Compound  Space group  System  Method  Remark  Result
SiO$_2$  No. 182  (21-30) facet, from the bulk band edges  ML-HSE06  -  ionization potential 10.1 eV
P-6m2 NbN(10-10) on P63/mmc BaAgP(11-20), fit 2  -  -  ML-r2SCAN+rVV10  this method failed a lab check  work of separation 1.1 J/m²
MgCd2SO2  P1  at 300 K  ML-r2SCAN  -  isotopically pure lattice thermal conductivity 5 W/(m K)
amorphous Al54Hf27Si19 oxide  -  -  ML-r2SCAN+rVV10  a learned potential made the glass  formation energy -3.3 eV/atom
Sn(101)–monolayer WSSe (S side down) interface  -  -  ML-r2SCAN+rVV10 with HSE06 band edges  this method failed a lab check  electron barrier 0.5 eV
Nb$_6$IrPt  No. 92  -  ML-r2SCAN  -  shear modulus 99 GPa
Mg(0001)/Mg$_4$Nb$_2$O$_9$(0001) Schottky contact  -  -  ML-r2SCAN+rVV10 with HSE06 band edges  this method failed a lab check  electron barrier 0.9 eV
PbHf$_{0.25}$Ti$_{0.75}$O$_3$/NaTa$_{0.75}$Nb$_{0.25}$O$_3$ heterojunction (substrate: NaTa$_{0.75}$Nb$_{0.25}$O$_3$(001))  -  -  an ML model of a dielectric-dependent hybrid + spin-orbit coupling  this method failed a lab check  electron barrier from the first layer into the second 0.3 eV
Li$_7$Zr$_{16}$N$_{24}$  No. 47  neutral N vacancy, N-rich limit  ML-r2SCAN  -  formation energy -0.2 eV
ZnO(11-20) with a GaAs(110) overlayer  -  -  ML-r2SCAN+rVV10 with HSE06 band edges  -  valence offset (film less substrate) 2.1 eV
double-layer HInI$_4$O$_{12}$  -  -  ML-r2SCAN+rVV10  this method failed a lab check  work of separation 0.67 J/m²
Li$_2$O$_2$  No. 12  Cl substituting for O  ML-r2SCAN with HSE06 band edges  further charges may be stable  transition level above valence band (0/-1) 2.5 eV